Neither calculated nor measured, every value below is a machine-learned model's estimate of what the named method would find. Some random noise has been added.

When silicon containing an interstitial Au atom attached to a single Al2V defect is treated with ML-HSE06, the attachment energy (one extra neutral interstitial joining a neutral cluster, positive if bound) is 5.3 eV.
The ML-r2SCAN result for the segregation energy (final minus initial energy as the dopant leaves the semiconductor interior for the best interface site) of an interface between TiAl and Ge(111) containing O at an interstitial site (remark: an idealized interface) is -1.8 eV.
According to ML-r2SCAN, the interfacial work of separation (both surfaces relaxed, impurity retained by the one that binds it more strongly) for the Pd(001)/baddeleyite-type ZrO2(-111) stack with Cl at a coverage of 0.58 ML between the layers (remark: not checked against measurements) equals about 0.0 J/m2.
Here the complex binding energy (sum of the two neutral formation energies minus that of the neutral pair) for the 1NN complex of Cd at a site normally held by Al with Hf at a site normally held by Al in wurtzite AlN is given by ML-HSE06 as 4.20 eV.
The short answer is that the ML-r2SCAN+rVV10 relaxed separation work (lower of the values for leaving the impurity on the film or on the substrate) for the Bi(0001)/Al-ended 211 MAX-type Nb2AlC(0001) stack with 3.2e14 Al atoms per square centimetre between the layers (remark: this method has passed no lab check, and failed one on pairs that react) is 1.2 J/m2.
We consider a single Be atom replacing Si at the plane of contact between ScNiSi (relaxed from COD 1523283) and Si(111) (remark: an idealized interface), for which the ML-r2SCAN segregation energy (minimum dopant energy over interface sites minus its energy within the semiconductor) is about -1.51 eV.
For reference, the ML-HSE06 pair dissociation energy (energy needed to split the neutral pair into isolated neutral defects) for the nearest-neighbour pair of the C-on-Ge substitution and an interstitial Fe atom in SiGe (F-43m) is about 0.5 eV.
We consider the W/SiGe(110) heterointerface hosting Zn substituting for Si (remark: an idealized interface), for which the ML-r2SCAN segregation energy (minimum dopant energy over interface sites minus its energy within the semiconductor) is -0.7 eV.
With exchange and correlation described by ML-r2SCAN, the interface segregation energy for Bi occupying one Ge site at the interface that Ge(110) forms with Hf5Si3 (Mn5Si3 type) (remark: an idealized interface) is -1.3 eV.
For the Ga-on-Si substitution at the interface of amorphous Nb0.9Ti0.1O2.45 on SiGe(001) (remark: an idealized interface; a learned potential made the glass), the interface segregation energy (lowest-energy interface site minus semiconductor bulk site) at the ML-r2SCAN level of theory is -0.9 eV.
Going by ML-r2SCAN+rVV10, the relaxed interfacial work of separation for Mg(0001) on V-ended A15-type V3Si(001) with S at a coverage of 0.33 ML between them (remark: this method has passed no lab check, and failed one on pairs that react) should be 1.49 J/m².
Going by ML-HSE06, the binding energy (drop in energy from two distant neutral defects to one neutral pair) for a single S atom replacing Te and a single Ag interstitial side by side in CdTe should be 0.1 eV.
For a system consisting of the interface between Cu(111) and Sc-ended aluminium diboride-type ScB2(0001) containing a sheet density of 2.6e14 Mn atoms per cm² (remark: not checked against measurements), the ML-r2SCAN impurity-modified work of separation is about 3.4 J/m2.
In ML-r2SCAN, the interface segregation energy (referenced to the dopant inside the semiconductor, negative if the best interface site attracts it) associated with an interstitial S atom at an interface site in the amorphous Y0.8Al0.2O1.5/Si(001) stack (remark: an idealized interface; a learned potential made the glass) is -2.8 eV.
